Estimates from a network trained on simulations for materials that may not exist

the (001) Y₆Cu₂Pd₇ surface (P1̄, triclinic) was studied in ML-RPBE, where its adsorption energy of N2 by RPBE equals -0.4 eV. Within ML-RPBE, the (110) RbAg₃Se₂ surface (Cmmm, orthorhombic) is found to have an adsorption energy of S by RPBE of 0.5 eV. the (001) Ti₂FePd surface (P4/mmm, tetragonal) was studied in ML-DFT-r2SCAN, where its adsorption energy of F by r2SCAN equals -2.4 eV. Within ML-RPBE, the (001) Y₈As₅P₃Te₂₄ surface (Cm, monoclinic) is found to have an adsorption energy of CO by RPBE of -0.1 eV. Within ML-RPBE, the (001) Hf₄MoN₄ surface (I4/m, tetragonal) is found to have an adsorption energy of N by RPBE of -2.2 eV. the (112) SrNi₂Sb₄ surface (I4/mmm, tetragonal) was studied in ML-DFT-r2SCAN, where its adsorption energy of O by r2SCAN equals 0.2 eV. the (0001) ScAuCo₂ surface (R3̄m, rhombohedral) was studied in ML-RPBE, where its adsorption energy of S by RPBE equals -1.8 eV. Within ML-RPBE, the (001) HfTa₄TiSi₄ surface (P4/m, tetragonal) is found to have an adsorption energy of O by RPBE of -2.5 eV. the (011̄5) Pr₈Zn₃Fe₃Si₅Pt₅ surface (R3̄m, rhombohedral) was studied in an ML model of the study of adsorption in HSE06 (starting from r²SCAN's structures), where its adsorption energy of H by HSE06 equals -0.9 eV. Within ML-DFT-r2SCAN, the (101̄0) Mn₃Zr surface (P6₃/mmc, hexagonal) is found to have an adsorption energy of NH3 by r2SCAN of -1.0 eV. The (11-21) surface of SrPdPb (P-62m) was studied in ML-RPBE, where its adsorption energy of H by RPBE equals -0.2 eV. the (112̄0) Rh₃VO₇ surface (R3m, rhombohedral) was studied in an ML model of the study of adsorption in HSE06+D4 (starting from r²SCAN's structures), where its adsorption energy of OH by HSE06+D4 equals -0.3 eV.